Estimated by a model fitted to DFT

ML-estimated r2SCAN+rVV10 gives Cmcm NiB(111) on I4/mcm Cr5B3(112) an ideal work of separation of 4.96 J/m2.
ML-estimated r2SCAN+rVV10 gives Nb3Au(110) deposited on TiIr3(110) an ideal work of separation of 6.46 J/m2.
ML-estimated r2SCAN+rVV10 predicts that Th(110) deposited on Ca2Si(011) (remark: this method failed a lab check: work of separation) has an ideal work of separation of 1.31 J/m2.
ML-estimated r2SCAN+rVV10 predicts that YB2(11-20) deposited on Sc5Ge3(10-10) has an ideal work of separation of 2.75 J/m2.